Output of a DFT surrogate for materials that may not exist:

[ML-HSE06] Be2BrCl2CsI3Li (space group P1): high-frequency dielectric constant = 2.98
[ML-r²SCAN] CaGa3N5Si (space group P2_1): ε_∞ (r2SCAN) = 5.04
[ML-r²SCAN] amorphous Zr70Si18Ti12 oxide (remark: a learned potential made the glass): ε(0) = 19.1
[ML-r2SCAN+rVV10] Ga(010) on Mo-terminated MoB2(0001) (remark: this method failed a lab check): interfacial cleavage energy = 3.58 J/m^2
[ML-HSE06 with spin–orbit coupling] Al0.625Ga0.375As/Al0.0625Ga0.9375P0.875Sb0.125 on Ge(110) (remark: this method failed a lab check): conduction band offset of Al0.0625Ga0.9375P0.875Sb0.125 with respect to Al0.625Ga0.375As = -0.07 eV
[ML-r²SCAN] Zr3Si on a SiO2 substrate (remark: a learned potential made the glass; this method failed a lab check): effective workfunction Φ_eff = 3.70 eV
[ML-r2SCAN+rVV10] CuZn(110)/single-layer PtSe2 contact: work of adhesion W_adh for rigid separation = 0.92 J/m^2
[ML-r2SCAN+rVV10 with HSE06 band edges] monolayer α-In2Se3 (octahedral In down) on W(111) (remark: this method failed a lab check): n-type barrier height = -0.12 eV